AlIn3Ga2Sb6 (space group R3c)
functional: ML-DFT-r2SCAN
shear modulus: 26.6 GPa

Ca1 Dy2 Te4 (space group C2/m, No. 12), one dysprosium and one tellurium atom with their lattice sites swapped, charge: 0
functional: ML-DFT-r2SCAN
energy to exchange two nearby atoms: 7.07 eV

interface between largely disordered Sc3Ir and amorphous HfO2
functional: ML-DFT-r2SCAN
remark: a learned potential made the glass
unrelaxed work of separation: 4.24 J/m²

Ge (space group Fd-3m), interstitial H
functional: ML-DD-RSH-CAM
remark: further charges may be stable
transition level above valence band (+1/0): 0.58 eV

Sn(100)/ruthenium diboride-structured RuB2(110) interface
functional: ML-r2SCAN+rVV10
remark: this method failed a lab check
work of separation: 1.85 J/m²

MgZr2O5 (space group Cmcm)
functional: ML-DFT-r2SCAN
mean lattice thermal conductivity with one isotope of each element at 300 K by the Boltzmann equation in r2SCAN: 9.1 W/(m K)

ZrGe2O6 (space group P42/mnm), (110) surface
functional: ML-r2SCAN+rVV10
ionization energy: 7.90 eV

Ag2Mg5Sb4 (space group I-42m, #121), substitutional copper impurity at the magnesium site (Cu_Mg), in the growth that favours it most
functional: ML-r2SCAN with HSE06 band edges
remark: further charges may be stable
formation energy with Fermi level in mid gap: 0.44 eV

Pt3Sn(111)/Si3N4(0001) (α-silicon nitride type) interface
functional: ML-r2SCAN+rVV10
remark: this method failed a lab check
work of separation: 2.03 J/m²

Pd4CaBaSi4 (space group Pmma, #51)
functional: ML-DFT-r2SCAN
plasma frequency: 3.86 eV

amorphous Al90B10 at 2.488 g/cm³
functional: ML-r2SCAN+rVV10
remark: a learned potential made the glass
Young's modulus: 114 GPa

GaAs/InAlAs (87.5% In) heterostructure, pseudomorphic on GaAs(001)
functional: ML-HSE06 + spin-orbit coupling
remark: this method failed a lab check
electron barrier from the first layer into the second: -0.41 eV

Sr4ZnGa (space group P-1)
functional: ML-DFT-r2SCAN
predicted band gap: 0.00 eV

AlRh5Zr2B2 (space group P-3m1, #164)
functional: ML-DFT-r2SCAN
formation energy: -0.87 eV/atom

Ni2ScGe (space group P6_3/mmc, #194)
functional: ML-DFT-r2SCAN
formation energy: -0.63 eV/atom

Rh6ZnAl5 (space group Immm), (001) surface
functional: ML-RPBE
adsorption energy of OH by RPBE: -0.17 eV

2L-GeAsS
functional: ML-r2SCAN+rVV10
remark: this method failed a lab check
work of separation: 0.263 J/m²

AlAsP (12.5% P)/Al0.625Ga0.375As0.4375P0.5625 heterostructure, pseudomorphic on GaP(110)
functional: ML-HSE06 + spin-orbit coupling
remark: this method failed a lab check
hole barrier from the first layer into the second: 0.09 eV

amorphous Hf0.6Ge0.4O2 on InGaAs2
functional: ML-r2SCAN with hybrid band edges
remark: a learned potential made the glass; this method failed a lab check
electron barrier: 2.54 eV

ZrFe2Ga (space group P4/mmm)
functional: ML-DFT-r2SCAN
plasma frequency: 3.61 eV

film of Ba2Nb5O9(001) on K2PtS2(011)
functional: ML-r2SCAN+rVV10 with HSE06 band edges
remark: this method failed a lab check
electron barrier: 0.66 eV

Mg5Pt2 (space group C2/m, #12), neutral vacant magnesium site (Va_Mg), Mg-rich
functional: ML-DFT-r2SCAN
formation energy: 1.35 eV

Au(111)/rock salt-structured BaO(110) interface
functional: ML-r2SCAN+rVV10 with HSE06 band edges
electron barrier: 1.78 eV

AlAsP (50% P)/InGaP (62.5% In) heterostructure, pseudomorphic on InP(001)
functional: ML-HSE06 + spin-orbit coupling
remark: this method failed a lab check
hole barrier from the first layer into the second: -0.17 eV

GdAsO3 (space group P6_3cm, #185)
functional: ML-DFT-r2SCAN
static dielectric constant: 10.2

LaAg (space group I41/amd)
functional: ML-DFT-r2SCAN
phonon-limited resistivity at 300 K: 62 μΩ cm

MgAs2CO2 (space group P-3m1)
functional: ML-DFT-r2SCAN
bulk modulus: 56 GPa

NbSe2–ML GaSe interface
functional: ML-r2SCAN+rVV10 with HSE06 band edges
remark: this method failed a lab check
electron barrier: 2.16 eV

Zr15InO12N13 (space group R3, #146), neutral vacant nitrogen site (Va_N), N-rich
functional: ML-DFT-r2SCAN
formation energy: 1.99 eV

Bi2Ca2Ba2O (space group I4/mmm, #139), (210) face
functional: ML-DFT-r2SCAN
ionization energy: 3.29 eV

Mg3SnP6O24 (space group P4_2/mnm, #136)
functional: ML-r2SCAN+U
shear modulus: 38.4 GPa

Li4CaSb2 (space group R-3m)
functional: ML-r2SCAN+rVV10
remark: without LO-TO splitting
highest zone-center phonon frequency: 386 cm-1